Q: What does ML-r2SCAN+rVV10 give for a-In9Te91 (at.%) (remark: a learned potential made the glass)?
A: The Young's modulus (Y) is 20 GPa.

Q: What does ML-DFT (r2SCAN) give for Ti4O (Pm-3m, cubic)?
A: The ΔH_f is -1.2 eV per atom.

Task: estimate the ML-HSE06+D3 result for KSb4F13 (I4/m, tetragonal).
Answer: predicted E_g 6.1 eV

Q: What does ML-DFT (r2SCAN) give for La2IrCo3Al4 (P-4m2, tetragonal)?
A: The bulk elastic modulus is 91 GPa.

Task: estimate the ML-r2SCAN+rVV10 result for Pnnm PtO2(100) on Cc Cu2SiS3(010) (remark: this method failed a lab check).
Answer: interface separation energy 2.1 J m-2

Q: What does ML-r2SCAN+rVV10 give for the (001) surface of WSbOF9 (P4/n) (from the bulk band edges)?
A: The ionisation energy is 10.7 eV.

Task: estimate the ML-DFT (r2SCAN) result for Sc15In32GaO72 (P3, trigonal).
Answer: hole effective mass 8 m₀

Task: estimate the ML-r2SCAN+rVV10 result for In59Ag41 amorphous alloy (at.%) (remark: a learned potential made the glass).
Answer: ΔE_f 0.0 eV per atom